Machine-learning estimates, not calculations

Calculations on Pd on C's site next to interstitial H in 4H-SiC (space group P63mc) with surrogate HSE06 yield a pair binding energy (neutral pair from neutral constituents, energy released on pairing) of 2.29 eV.